Estimated by a model fitted to DFT

- C2/m CuAl(10-1) on I41/amd Sn(110): ML-estimated r2SCAN+rVV10 work of separation 1.78 J/m²
- Ni₂Si(001)/Ti₂GaN(0001) interface: ML-estimated r2SCAN+rVV10 work of separation 4.79 J/m²
- α-W(110)/KTbS₂(0001) interface: ML-estimated r2SCAN+rVV10 (remark: this method failed a lab check: work of separation) work of separation 0.36 J/m²
- I41/amd WB(001) on Pm-3n V3Si(100): ML-estimated r2SCAN+rVV10 work of separation 4.37 J/m²
- SiO₂(101) (I-42d)/Ba₃P₂O₈(0001) interface: ML-estimated r2SCAN+rVV10 work of separation 0.55 J/m²
- MnPd(101)/FePt(101) interface: ML-estimated r2SCAN+rVV10 work of separation 3.29 J/m²
- P63/mmc Re(10-11) on I4/mmm Th2N2Te(103): ML-estimated r2SCAN+rVV10 (remark: this method failed a lab check: work of separation) work of separation 2.35 J/m²
- Mg(0001)/Pd₂Si(11−21) interface: ML-estimated r2SCAN+rVV10 (remark: this method has passed no lab check, and failed one on pairs that react) work of separation 2.28 J/m²
- Zr(10-10)/Ge₄As₂Te₇(0001) interface: ML-estimated r2SCAN+rVV10 (remark: this method failed a lab check: work of separation) work of separation 2.72 J/m²
- CrN(100)/CaS(100) interface: ML-estimated r2SCAN+rVV10 work of separation 0.7 J/m²
- TaC(100)/LaSn₃(110) interface: ML-estimated r2SCAN+rVV10 work of separation 1.27 J/m²
- Ti₂O(01-11)/Ti₅Se₄(110) interface: ML-estimated r2SCAN+rVV10 work of separation 1.78 J/m²
- SrHg(110)/GaAs(100) interface: ML-estimated r2SCAN+rVV10 (remark: this method failed a lab check: work of separation) work of separation 1.53 J/m²
- Ru(0001) on ScB2(10−11) (aluminium diboride structure): ML-estimated r2SCAN+rVV10 (remark: this method has passed no lab check, and failed one on pairs that react) work of separation 4.17 J/m²
- SmRh(111)/ScNiBi(110) interface: ML-estimated r2SCAN+rVV10 (remark: this method failed a lab check: work of separation) work of separation 2.48 J/m²
- Pm-3m YbIn(111) on Im-3m Ta(110): ML-estimated r2SCAN+rVV10 work of separation 2.74 J/m²
- TaN(10-11) (P-6m2)/CuAl₂(110) interface: ML-estimated r2SCAN+rVV10 work of separation 3.31 J/m²
- CoB(210)/cubic CdS(110) interface: ML-estimated r2SCAN+rVV10 (remark: this method failed a lab check: work of separation) work of separation 1.21 J/m²
- IrGe(001)/BaPd(111) interface: ML-estimated r2SCAN+rVV10 work of separation 1.97 J/m²
- RuAl(100)/InGaAs₂(100) [zincblende (110)] interface: ML-estimated r2SCAN+rVV10 (remark: this method failed a lab check: work of separation) work of separation 3.82 J/m²
- Sr₂NI(0001)/Ba₂ZnN₂(101) interface: ML-estimated r2SCAN+rVV10 work of separation 0.3 J/m²
- Pt₂Si(101)/CaSe(100) interface: ML-estimated r2SCAN+rVV10 (remark: this method failed a lab check: work of separation) work of separation 0.96 J/m²
- Pm-3m MgAg(111) on Fd-3m ZrMo2(111): ML-estimated r2SCAN+rVV10 work of separation 3.05 J/m²
- Rh(111)/Ca-terminated CaSnO₃(010) interface: ML-estimated r2SCAN+rVV10 (remark: this method failed a lab check: a work of adhesion's change between two substrates) work of separation 1.27 J/m²